Estimates, from a fitted model

# ML-estimated band gap [eV]; ML-estimated Debye θ [K]; ML-estimated bulk modulus [GPa]; ML-estimated melting point [K]; ML-estimated zero-frequency dielectric constant
Sm4(GeSe4)3: 1.49, 222, 48.6, 1323, 15
K6Sr2Al4ZnTe12: 2.25, 161, 19.0, 1098, 10
AgF3: 1.95, 212, 21.4, 505, 6.6
Cd0.88Zn0.12Te: 1.59, 165, 42.1, 1282, 10
TlNbS2O7: 3.45, 262, 27.0, 885, 22
Rh2Nb2IO9: 1.79, 383, 116, 1535, 18
Ca3BiC: 0.73, 291, 52, 1670, 21
B13N1.8O0.2: 2.49, 1288, 210, 2211, 7.6
Na0.6K0.4MnO2: 2.10, 506, 95, 1515, 11
BaCaCu2Te4: 0.57, 196, 41.4, 1231, 16
DyTa0.95Nb0.05O4: 4.91, 412, 174, 2203, 17
La4Te3O4: 1.52, 245, 69, 1863, 22
RbSmGeS4: 3.14, 213, 25.8, 1288, 11
Ga1.7Sc0.3O3: 4.97, 550, 179, 1962, 13
Li6Ga3N5: 3.16, 692, 106, 1410, 13
Nd2FeInO6: 2.20, 434, 172, 1989, 24
Pr3SbS0.7O2.3: 0.90, 274, 84, 1941, 23
Mg2.88Ca0.12N2: 3.06, 717, 120, 1870, 12
K2SnI0.4Cl5.6: 3.25, 164, 13.3, 725, 7.3
CsNaZnS2: 3.72, 235, 28.8, 1205, 9
Al1.25Fe0.75O3: 2.55, 742, 202, 1907, 13
Mo0.92W0.08S2: 1.92, 304, 54, 1543, 12
tetragonal Tb0.06Tm1.94Zr2O5Se2 (I4/mmm): 2.42, 358, 120, 2181, 23
tetragonal LuBr0.94Cl0.06O (P4/nmm): 5.59, 227, 48.6, 1712, 13
Be0.9Te0.1: 1.76, 743, 101, 1971, 12
Ba2Zn0.6Mn0.4Se3 (Pnma): 2.50, 200, 43.6, 1497, 13
Dy2W4SeO14: 2.44, 299, 82, 1404, 13
Ag2CuBr4: 1.50, 125, 21.8, 593, 9
Zn(SbSe2)2: 1.13, 173, 28.0, 850, 33
Ti0.92Sb0.276V0.644O4: 2.61, 484, 94, 1478, 28
Ca2SiSe4: 2.82, 247, 40.0, 1404, 9
Rb2AgBiCl6: 2.67, 164, 26.8, 760, 12